Estimates, from a fitted model

# ML-estimated band gap [eV]; ML-estimated highest phonon frequency [cm⁻¹]
Si0.7565Sn0.0935Zn0.98Ge0.18Cu1.92Se4: 1.76, 421
Sm3AuS6: 1.85, 362
Ga2CuS0.2Se3.8: 1.60, 308
GdCrS3: 1.08, 372
Cs2AgBiBr5.32I0.68: 2.23, 174
RbSmSn0.02Ge0.98Se4: 2.18, 289
Cd0.07SePb0.93: 0.28, 52.0
Bi2Se2.4O0.6: 0.44, 335
Cs2In0.98Rb0.02AgBr6: 2.34, 196
Al2SiTe3: 1.87, 467
NaSbP2Se6: 1.89, 445
GaFe4Se8: 0.42, 304
SbCoClO2: 2.72, 671
Cs3SBr0.2I0.8: 3.53, 173
Nd3MoCl3O6: 3.13, 781
CrB0.94In0.06Se3: 0.96, 796